Machine-learning estimates, not calculations

We ran ML-estimated r2SCAN+rVV10 on PtGe2(101)/PbTe(100) (remark: this method failed a lab check: work of separation) and found that its interface separation energy is 1.2 J/m2.

We ran ML-estimated r2SCAN+rVV10 on Nb3Ge(111)/Sr(10-10) and found that its interface separation energy is 1.94 J/m2.

When Nb3Au(110)/TaN(11-20) (P-6m2) is calculated with ML-estimated r2SCAN+rVV10, the interface separation energy is 4.32 J/m2.

We ran ML-estimated r2SCAN+rVV10 on MoP(10-11)/RuO2(100) and found that its interface separation energy is 3.11 J/m2.

When Al4C3(0001)/Ca4P2O(001) is calculated with ML-estimated r2SCAN+rVV10, the interface separation energy is 0.77 J/m2.

We ran ML-estimated r2SCAN+rVV10 on cubic C(111)/SrNiF6(11-20) and found that its interface separation energy is 1.78 J/m2.

We ran ML-estimated r2SCAN+rVV10 on InTe(100)/Ta3Al2C(100) and found that its interface separation energy is 1.94 J/m2.

When Fm-3m Au(110) on P-6m2 MoP(0001) is calculated with ML-estimated r2SCAN+rVV10, the interface separation energy is 3.48 J/m2.